Formula & Symmetry & Case & Functional & Valence band maximum below the vacuum level [eV] \\
\hline
monoclinic Ga2 O5 Ru1(11$\bar{2}$) & P2/m, monoclinic & from the bulk band edges & ML-r²SCAN & 5.86 \\